Estimates, from a fitted model

For each compound: ML-estimated heat of formation [eV per atom]; ML-estimated incompressibility [GPa]
BaNi$_{5}$ = -0.07, 107
Cr$_{2}$GeO$_{4}$ = -2.1, 133
Ge$_{2}$V$_{3}$ = -0.41, 151
KO$_{3}$Zn = -1.2, 55
NiGe4 = -0.11, 103
tetragonal AuMo$_{2}$ [I4/mmm] = 0.07, 233
BrLiO$_{3}$ = -0.74, 30.4
Na4SrAs6 = -0.55, 30.0
Br$_{8}$FeYb$_{2}$ = -1.6, 15.1
orthorhombic CrMgS$_{4}$ [Pnma] = -0.9, 55
Al$_{4}$Fe$_{2}$O$_{17}$Sc$_{6}$ = -3.4, 194
Na10Al3In2As3O20 = -2.2, 72
BrCl$_{6}$FeHfNa = -1.8, 18.0
CrNiTi$_{2}$ = -0.22, 156
caesium tellurate = -1.7, 23.3
Ga$_{7}$S$_{10}$ = -1.1, 47.2
Eu$_{3}$IO$_{4}$ = -3.1, 90
Br$_{5}$P$_{2}$ = -0.42, 7.9
Sb$_{2}$Sn$_{5}$ = -0.06, 44.2
YGa3I9Cl3 = -1.0, 11.9
Cu0.92Ba0.08AsO5.5H4 = -1.2, 42.5
F$_{4}$Sm$_{5}$ = -2.5, 66
iridium sesquiselenide = -0.37, 133
GaSm = -0.70, 63